Surrogate-model predictions:

| Formula | Symmetry | System | Functional | Remark | Result |
|---|---|---|---|---|---|
| Li2TmScO6 | Pm-3m | - | ML-DFT-r2SCAN | - | rigidity modulus 60 GPa |
| CaEu2Ag2 | Cmmm | - | ML-DFT-HSE06 | - | estimated band-gap energy 0.0 eV |
| non-crystalline Co48La27Ti14Al11 | - | - | ML-DFT-r2SCAN | a learned potential made the glass | per-atom formation energy -0.1 eV/atom |
| Fm-3m Pt(111) on P-4m2 Ga2AsP(100) [zincblende (110)], fit 2 | - | - | ML-r²SCAN+rVV10 | this method failed a lab check | separation work 2.7 J/m^2 |
| VH2/InGaP2 (001) interface | - | - | ML-r²SCAN with HSE06 band edges | this method failed a lab check | ΦBn 0.7 eV |
| B2AsP (11-21) surface | P3m1 | - | ML-r²SCAN+rVV10 | - | surface formation energy 2.0 J/m^2 |
| Y3ScS6 | Pnnm | - | ML-r²SCAN+rVV10, quasi-harmonic to first order | - | direction-averaged linear expansion coefficient αL(300 K) computed with the r2SCAN functional 11 ppm/K |
| Ir (100)/BiOBr monolayer | - | - | ML-r²SCAN+rVV10 with HSE06 band edges | this method failed a lab check | ΦBn -0.3 eV |
| Cs2CuBr3 | Pnma | - | ML-r²SCAN+rVV10 | - | electron effective mass m* 0.4 m₀ |
| NdNbTc | I4mm | - | ML-DFT-r2SCAN | - | formation energy per atom 0.0 eV/atom |
| Be2Si2AsP3 | C2 | Nb_As center | ML-r²SCAN with HSE06 band edges | further charges may be stable | ε(0/1+) − Ev 0.5 eV |
| La2Ni12P7 | P-6 | (10-10) surface | ML-DFT-r2SCAN | - | surface formation energy 1.2 J/m^2 |